Machine-learning estimates, not calculations

crystal & theory & remark & result \\
\hline
MgCl$_2$(0001) on a KLaTe$_2$(0001) substrate & ML-r²SCAN+rVV10 & - & separation work 0.14 J m⁻² \\
La(111) bonded to C-terminated Ti$_3$AlC(111) (antiperovskite structure) & ML-r²SCAN+rVV10 & this method has passed no lab check, and failed one on pairs that react & ideal work of separation (W$_{sep}$) 3.03 J m⁻² \\
WSi$_2$(110) on an AlP(110) substrate & ML-r²SCAN+rVV10 & this method failed a lab check: work of separation & separation work 1.8 J m⁻² \\
RuB$_2$(001) on a WC(10$\bar{1}$1) substrate & ML-r²SCAN+rVV10 & - & separation work 4 J m⁻² \\
Sb(0001) on an IrO$_2$(101) substrate & ML-r²SCAN+rVV10 & - & separation work 1.04 J m⁻² \\
Ti$_6$O(0001) on a CeO$_2$(111) substrate & ML-r²SCAN+rVV10 & this method failed a lab check: work of separation & separation work 3.87 J m⁻² \\
Pt$_2$Si(112) on a BaSnO$_3$(100) substrate & ML-r²SCAN+rVV10 & this method failed a lab check: work of separation & separation work 1.68 J m⁻² \\
ScRh$_3$(111) on a ZrIr$_3$(111) substrate & ML-r²SCAN+rVV10 & - & separation work 5.25 J m⁻² \\
P63/mcm Zr5Si3(10-11) on P63/mmc Ta4AlC3(0001) & ML-r²SCAN+rVV10 & - & separation work 3.68 J m⁻² \\
P63/mmc CaIn2P2(10-10) on R-3m RbTbS2(10-14) & ML-r²SCAN+rVV10 & - & separation work 0.63 J m⁻² \\
CaCl$_2$(110) on a KBiS$_2$(10$\bar{1}$4) substrate & ML-r²SCAN+rVV10 & - & separation work 0.45 J m⁻² \\
YB$_4$(001) on a BaSiF$_6$(10$\bar{1}$0) substrate & ML-r²SCAN+rVV10 & this method failed a lab check: work of separation & separation work 0.97 J m⁻² \\